Learned estimates of DFT results

TlLaTe$_{2}$ in R$\bar{3}$m, absolute temperature 300 K | ML-r²SCAN+rVV10 | wave-like tunneling share of κ$_{L}$ in percent 6
BaHSi$_{2}$B$_{2}$O$_{8}$F in Cm, absolute temperature 300 K | ML-DFT-r2SCAN | wave-like tunneling share of κ$_{L}$ in percent 14
KYGeS₄ in P2₁, No. 4, evaluated at temperature T = 300 K | ML-r²SCAN+rVV10 | wave-like tunneling share of κ$_{L}$ in percent 14
Mg2MnO4 in P4122, at 300 K | ML-r²SCAN+U | wave-like tunneling share of κ$_{L}$ in percent 2
CrO3 in Pnma, at 300 K | ML-r²SCAN+rVV10 | wave-like tunneling share of κ$_{L}$ in percent 9
Rb$_{2}$LuSi$_{4}$O$_{10}$F in I4/m, absolute temperature 300 K | ML-DFT-r2SCAN | wave-like tunneling share of κ$_{L}$ in percent 36
MnFeAsO$_{6}$ in P4$_{2}$nm, absolute temperature 300 K | ML-r²SCAN+U | wave-like tunneling share of κ$_{L}$ in percent 2
GaRhC$_{2}$O$_{6}$ in Imm2, absolute temperature 300 K | ML-r²SCAN+U | wave-like tunneling share of κ$_{L}$ in percent 3
Rb$_{3}$Nb$_{8}$I$_{2}$Cl$_{23}$ in P6$_{3}$/mmc, absolute temperature 300 K | ML-r²SCAN+rVV10 | wave-like tunneling share of κ$_{L}$ in percent 18
CsYMo$_{2}$O$_{8}$ in P2/c, absolute temperature 300 K | ML-DFT-r2SCAN | wave-like tunneling share of κ$_{L}$ in percent 26
NaHoTe$_{2}$ in R$\bar{3}$m, absolute temperature 300 K | ML-r²SCAN+rVV10 | wave-like tunneling share of κ$_{L}$ in percent 3
Sc$_{2}$Se$_{2}$(SnN$_{2}$) in P$\bar{1}$, absolute temperature 300 K | ML-DFT-r2SCAN | wave-like tunneling share of κ$_{L}$ in percent 5
NaLiTaSbO$_{6}$ in C2/m, absolute temperature 300 K | ML-DFT-r2SCAN | wave-like tunneling share of κ$_{L}$ in percent 13
Zr$_{2}$FeNiSb$_{2}$ in R3m, absolute temperature 300 K | ML-DFT-r2SCAN | wave-like tunneling share of κ$_{L}$ in percent 1
PrScBr$_{6}$ in C2, absolute temperature 300 K | ML-r²SCAN+rVV10 | wave-like tunneling share of κ$_{L}$ in percent 18
Al$_{10}$Zn$_{3}$Ni$_{2}$As$_{6}$O$_{36}$ in C2/m, absolute temperature 300 K | ML-r²SCAN+U | wave-like tunneling share of κ$_{L}$ in percent 8
Ca$_{6}$Mg$_{6}$In$_{5}$P$_{3}$N$_{18}$ in P2$_{1}$, absolute temperature 300 K | ML-DFT-r2SCAN | wave-like tunneling share of κ$_{L}$ in percent 11
FeGa(AsO$_{4}$)$_{2}$ in P2$_{1}$/c, absolute temperature 300 K | ML-r²SCAN+U | wave-like tunneling share of κ$_{L}$ in percent 10
Zn$_{8}$Te$_{2}$Se$_{3}$S$_{3}$ in R3m, absolute temperature 300 K | ML-r²SCAN+rVV10 | wave-like tunneling share of κ$_{L}$ in percent 2
CdLaAl$_{3}$O$_{7}$ in Cmm2, absolute temperature 300 K | ML-DFT-r2SCAN | wave-like tunneling share of κ$_{L}$ in percent 21
RuMoBi₆V₂O₁₆ in Cmmm, evaluated at temperature T = 300 K | ML-r²SCAN+U | wave-like tunneling share of κ$_{L}$ in percent 23
Sc$_{7}$CF$_{25}$ in Cmcm, absolute temperature 300 K | ML-DFT-r2SCAN | wave-like tunneling share of κ$_{L}$ in percent 40
Na$_{2}$InAlSe$_{4}$ in I$\bar{4}$2m, absolute temperature 300 K | ML-DFT-r2SCAN | wave-like tunneling share of κ$_{L}$ in percent 15
RbZn$_{2}$(BO$_{3}$)I$_{2}$ in C2, absolute temperature 300 K | ML-DFT-r2SCAN | wave-like tunneling share of κ$_{L}$ in percent 17